formula, functional, n-type SBH [eV]
interface between TiAl(101) and HfO2(100) (polar orthorhombic hafnia type), ML-r2SCAN+rVV10 with HSE06 band edges, 1.59
interface between Ti(0001) and zircon-type YVO4(110), ML-r2SCAN+rVV10 with HSE06 band edges, 0.37
interface between Na(110) and rutile-type MgF2(100), ML-r2SCAN+rVV10 with HSE06 band edges, 1.21
interface between Rh(001) and fluorite-type SrF2(110), ML-r2SCAN+rVV10 with HSE06 band edges, 4.15